Compound	Symmetry	Theory	Bulk modulus K [GPa]
LaYAl2Zn2Co	Fdd2	ML-r2SCAN	75
Sc3SbTe	P3m1, No. 156	ML-r2SCAN	70
LaAgAu4Ga2	R-3m, No. 166	ML-r2SCAN	97
Ir5AgBa3In	P4/mmm, No. 123	ML-r2SCAN	78